Machine-learning estimates, not calculations

1. AlAs, P_Al-V_Al pair in charge state -1, zinc-blende: ML-predicted HSE06 kinetic barrier to long-range diffusion 2.73 eV
2. bixbyite scandium oxide, interstitial vanadium diffusion, doubly positive: ML-predicted HSE06 migration barrier 2.35 eV
3. CdTe [F-43m], vanadium migration by the interstitial mechanism, zinc-blende, charge +4: surrogate DFT-r2SCAN migration barrier 1.3 eV
4. ZnSe, F on Se moving with a neighbouring V_Se in the +3 charge state, zinc-blende: estimated HSE06 migration energy 1.45 eV
5. In2O3 [Ia-3], -5 state of In-site Na with an adjacent In vacancy, bixbyite: surrogate HSE06 migration barrier 1.91 eV
6. SiC [F-43m], As atom at an interstitial site with charge -1, 3C: surrogate r2SCAN migration enthalpy 1.74 eV
7. Cu2O, As(i) in charge state +1, cuprite: ML-predicted HSE06 long-range migration barrier 0.72 eV
8. Y2O3 [Ia-3], -1 state of P_i, bixbyite: ML-predicted r2SCAN migration barrier 1.43 eV
9. InGaAs2, Se on the As site paired with a As vacancy carrying total charge 0, ordered zinc-blende: ML-HSE06 migration barrier 2.55 eV
10. Al2O3 [R-3c], Br migration by the vacancy mechanism, corundum, on O's site, paired with a vacancy of O, charge -1: ML-predicted r2SCAN long-range migration barrier 5.26 eV
11. GaSb [F-43m], diffusing Br interstitials in the -1 charge state, zinc-blende: ML-predicted r2SCAN rate-limiting migration barrier 1.01 eV
12. LaAlO3, diffusing As interstitials with charge -1, rhombohedral: ML-HSE06 migration barrier 0.96 eV
13. zinc-blende ZnTe, mobile interstitial In in the +3 charge state: estimated r2SCAN migration barrier 1.18 eV
14. TiO2, mobile interstitial W in the +2 charge state, rutile: ML-predicted HSE06 long-range migration barrier 1.83 eV
15. Ge [Fd-3m], migration of interstitial Hf, diamond-cubic, charge +1: ML-r2SCAN long-range migration barrier 1.81 eV
16. hcp Ru, O(Ru) diffusing via V(Ru): surrogate r2SCAN activation energy for migration 1.48 eV